Machine-learning estimates, not calculations

ML-predicted HSE06 gives the Br_O-S_O complex in β-Ga2O3 (remark: shallow levels aren't counted) a transition level above valence band (+3/+1) of 1.35 eV.
ML-estimated HSE06 gives a nearest-neighbor pair of a Mn_i interstitial and a vacancy on the Si site in 3C-SiC in F-43m a binding energy of the 0 complex of 4.06 eV.
estimated HSE06 predicts that a complex of As in place of one O atom and S on the O site in alpha-Al2O3 has a complex binding energy with E_F at the conduction band's bottom of 0.4 eV.
surrogate HSE06 gives the C_O-W_Hf pair in monoclinic HfO2 in P21/c a binding energy (positive if they attract) (C_O(+3) + W_Hf(+1) → C_O–W_Hf(+4)) of 0.51 eV.